1. C8H7ClSnPO (Cc): ML-r²SCAN+rVV10 elastic constant C<sub>66</sub> 4.2 GPa
2. Ba<sub>2</sub>SrTe<sub>3</sub>O<sub>12</sub> (P4/nmm, No. 129): ML-HSE06 hybrid DFT predicted fundamental gap including spin–orbit effects 3.13 eV